Crystal & Symmetry & Method & Bulk resistivity at room temperature [uOhm cm] \\
\hline
Ru$_{2}$CoSn intermetallic & No. 18 & ML-PBEsol & 62 \\
Ti$_{8}$OBi$_{4}$ & No. 115 & ML-r²SCAN & 176 \\
Hf$_{5}$As$_{4}$ (hafnium arsenide) & No. 87 & ML-r²SCAN & 58 \\
CrTiSe2 & P-3m1 & ML-r²SCAN & 86 \\